ML estimates for real and hypothetical materials

- LaMg₂O₆Sb [R3̄, no. 148]: ML-r²SCAN effective mass of holes in the c direction 3.4 mₑ
- GaO₄Ta [C2/m, no. 12], neutral O vacancy: ML-r²SCAN total magnetic moment difference (cell with one vacancy minus perfect cell) -0.001 μ_B
- AuGa₄Ni₂RuY [Cm, no. 8]: ML-r²SCAN lowest Drude plasma frequency 3.00 eV
- AuRh₃Zr₄ [Pm, no. 6]: ML-r²SCAN daylight transmittance of a 10 nm film 22.1 %
- KNaO₂₂Ti₁₂ [P2/m, no. 10]: ML-r²SCAN cohesive energy including spin-orbit coupling 6.53 eV/atom
- Al₂Ge₅Pt₃Sc₁₀ [P2₁/m, no. 11]: ML-r²SCAN cohesive energy including spin-orbit coupling 5.06 eV/atom
- GeRh₁₆Sb₃Si₁₂ [P6₃22, no. 182]: ML-r²SCAN Fermi-level density of states 0.255 per eV per atom
- MnTe₃ [Cmcm, no. 63]: ML-r2SCAN+D4 Young's modulus 39.2 GPa
- AgBr₆Fe₂ [C2, no. 5]: ML-r2SCAN+U+rVV10 shifted to the HSE06 gap direct absorption onset at α = 10 μm⁻¹ 2.24 eV
- AsRuSc₂ [Cmcm, no. 63]: ML-r²SCAN bulk modulus −V(∂P/∂V) 113 GPa
- LaAgAl2 [P4/mmm]: ML-r²SCAN smallest principal Drude plasma energy ħω_p 3.96 eV
- MgPdSiSn [Cm, no. 8]: ML-r²SCAN lowest Drude plasma frequency 3.86 eV
- Cu₂NiSi₃ [P4/mmm, no. 123]: ML-r²SCAN single-crystal elastic constant C66 75.3 GPa
- Gd7Sn3GeAs9 [P63/mmc]: ML-r2SCAN+rVV10 V/N 24.9 Å³/atom
- Pt₂Sn₃Zn [R3̄m, no. 166]: ML-r²SCAN resistivity × MFP along the best axis 12.1 ×10⁻¹⁶ Ω m²
- CsAgP2O6 [P21/c], neutral O vacancy: ML-HSE total magnetic moment difference (cell with one vacancy minus perfect cell) 0.005 μ_B
- Au₂Bi₂PtSe₄ [P2/m, no. 10]: ML-r2SCAN+rVV10 optical reflectivity R at 550 nm 48.9 %
- Cl₅PaTl [C2/c, no. 15]: ML-r2SCAN+rVV10 shifted to the HSE06 gap ideal PCE at 0.5 μm absorber thickness (direct transitions only) 0.1 %
- Ba₁₆Ga₉In₄Sn₃ [Pmm2, no. 25]: ML-r²SCAN density of states at the Fermi energy 0.391 per eV per atom
- Sr3ZnO6 [R-3]: ML-r2SCAN shifted to the HSE06 gap ideal PCE at 0.5 μm absorber thickness (direct transitions only) 1.0 %
- Sb (0001)/K2NiF4-type Sr₂TiO₄ (001) interface: ML-r2SCAN+rVV10 interfacial distance 3.28 Å
- AuMo₃O₁₅Ta₃Zn₂ [C2/m, no. 12]: ML-r2SCAN+U and HSE06 max. polar LO freq. 853 cm^-1
- Ba5NiPd4 [Cc]: ML-r²SCAN resistivity × MFP along the best axis 47.4 ×10⁻¹⁶ Ω m²
- Cu₂Ge₄NbTi [P4mm, no. 99]: ML-r²SCAN interconnect figure of merit ρλ 31.8 ×10⁻¹⁶ Ω m²